Surrogate-model predictions

When P4/mcc NbTe4(111) on Fd-3m LaRu2(111) is calculated with ML-predicted r²SCAN+rVV10, the ideal work of separation is 2.36 J m⁻².
We ran ML-predicted r²SCAN+rVV10 on the ZrRh₃(100) (Pm-3m)/Y₃Ge₅(011) (Fdd2) interface and found that its ideal work of separation is 4.17 J m⁻².